Co₂ScP₂ [P1], Co_Sc + Sc_Co antisite pair, charge: 0
functional: ML-DFT-r2SCAN
antisite pair formation energy (nearby sites): 3.8 eV

ZnCdMg₂Se₄ [I-42m], Mg_Zn + Zn_Mg antisite pair, charge: 0
functional: ML-DFT-r2SCAN
antisite pair formation energy (nearby sites): 0.0 eV

Ga₃CdTh₄ [Imm2], Cd_Th + Th_Cd antisite pair, charge: 0
functional: ML-DFT-r2SCAN
antisite pair formation energy (nearby sites): 1.1 eV

Ni5Ge9Au10 [P3m1], Ge and Ni on each other's sites, charge: 0
functional: ML-DFT-r2SCAN
antisite pair formation energy (nearby sites): 1.2 eV

Be₂MnP₂ [P-3m1], Mn_P + P_Mn antisite pair, charge: 0
functional: ML-DFT-r2SCAN
antisite pair formation energy (nearby sites): 4.5 eV

Mg₂As₂O₅ [P-1], O_Mg + Mg_O antisite pair, charge: 0
functional: ML-DFT-r2SCAN
antisite pair formation energy (nearby sites): 6.5 eV

Ti₂In₂O₇ [C2/m], Ti_In + In_Ti antisite pair, charge: 0
functional: ML-DFT-r2SCAN
antisite pair formation energy (nearby sites): 1.3 eV

Ni₃Cu₅ [C2/c], Cu_Ni + Ni_Cu antisite pair, charge: 0
functional: ML-DFT-r2SCAN
antisite pair formation energy (nearby sites): -0.1 eV

GaCo₄V₃ [P4/mmm], Ga_Co + Co_Ga antisite pair, charge: 0
functional: ML-DFT-r2SCAN
antisite pair formation energy (nearby sites): 0.7 eV

RhY₆Te₂ [Pnma], Y_Rh + Rh_Y antisite pair, charge: 0
functional: ML-DFT-r2SCAN
antisite pair formation energy (nearby sites): 3.0 eV

Cs8Fe8SnSi15O48 [P1], Fe and Cs on each other's sites, charge: 0
functional: ML-DFT-r2SCAN
antisite pair formation energy (nearby sites): 3.4 eV

CaSnLu₂O₆ [R-3], Ca_Sn + Sn_Ca antisite pair, charge: 0
functional: ML-DFT-r2SCAN
antisite pair formation energy (nearby sites): 2.0 eV

inverse spinel zinc orthostannate [P4₁22], Sn_Zn + Zn_Sn antisite pair, charge: 0
functional: ML-DFT-r2SCAN
antisite pair formation energy (nearby sites): 0.6 eV

SnSrAs₂ [I-42d], Sr_Sn + Sn_Sr antisite pair, charge: 0
functional: ML-DFT-r2SCAN
antisite pair formation energy (nearby sites): 2.3 eV

Zn₈Cu₂Mn [P-1], Zn_Cu + Cu_Zn antisite pair, charge: 0
functional: ML-DFT-r2SCAN
antisite pair formation energy (nearby sites): 0.0 eV

Mg₄Si₁₆Ni₉Ir₃ [P4mm], Ni_Mg + Mg_Ni antisite pair, charge: 0
functional: ML-DFT-r2SCAN
antisite pair formation energy (nearby sites): 1.7 eV

PdLu₂ [I4/mmm], Lu_Pd + Pd_Lu antisite pair, charge: 0
functional: ML-DFT-r2SCAN
antisite pair formation energy (nearby sites): 2.7 eV

RhNb₈ [I4/mmm], Rh_Nb + Nb_Rh antisite pair, charge: 0
functional: ML-DFT-r2SCAN
antisite pair formation energy (nearby sites): 0.5 eV

Ca4Nb2O9 [P63/m], Nb and Ca on each other's sites, charge: 0
functional: ML-DFT-r2SCAN
antisite pair formation energy (nearby sites): 2.7 eV

HoScO3 [P63cm], Sc and Ho on each other's sites, charge: 0
functional: ML-DFT-r2SCAN
antisite pair formation energy (nearby sites): 0.8 eV

Mn₂AsO₄Cl [Pna2₁], Cl_O + O_Cl antisite pair, charge: 0
functional: ML-r²SCAN+U
antisite pair formation energy (nearby sites): 2.7 eV

CaFeO3 [Pnma], Ca and Fe on each other's sites, charge: 0
functional: ML-r²SCAN+U
antisite pair formation energy (nearby sites): 2.8 eV

Nb₃Si [Pnma], Nb_Si + Si_Nb antisite pair, charge: 0
functional: ML-DFT-r2SCAN
antisite pair formation energy (nearby sites): 2.8 eV

MoSnO₄ [Pnna], Sn_Mo + Mo_Sn antisite pair, charge: 0
functional: ML-DFT-r2SCAN
antisite pair formation energy (nearby sites): 2.5 eV

IrYGe [Pnma], Ir_Ge + Ge_Ir antisite pair, charge: 0
functional: ML-DFT-r2SCAN
antisite pair formation energy (nearby sites): 2.3 eV

Rh₃Ba [P6₃/mmc], Rh_Ba + Ba_Rh antisite pair, charge: 0
functional: ML-DFT-r2SCAN
antisite pair formation energy (nearby sites): 4.1 eV

Pd₂NiMg [Cmcm], Pd_Ni + Ni_Pd antisite pair, charge: 0
functional: ML-DFT-r2SCAN
antisite pair formation energy (nearby sites): 0.1 eV

Rh₂La [P6/mmm], Rh_La + La_Rh antisite pair, charge: 0
functional: ML-DFT-r2SCAN
antisite pair formation energy (nearby sites): 5.2 eV

IrRhNiNb [Pmmm], Ni_Rh + Rh_Ni antisite pair, charge: 0
functional: ML-DFT-r2SCAN
antisite pair formation energy (nearby sites): 0.0 eV

Th₂CeS₃ [P-3m1], S_Ce + Ce_S antisite pair, charge: 0
functional: ML-DFT-r2SCAN
antisite pair formation energy (nearby sites): 5.8 eV

SnAlGaMgAs₄ [I-4], Sn_Ga + Ga_Sn antisite pair, charge: 0
functional: ML-DFT-r2SCAN
antisite pair formation energy (nearby sites): 0.4 eV

zirconium digermanide (ZrGe₂) [P6/mmm], Ge_Zr + Zr_Ge antisite pair, charge: 0
functional: ML-DFT-r2SCAN
antisite pair formation energy (nearby sites): 3.3 eV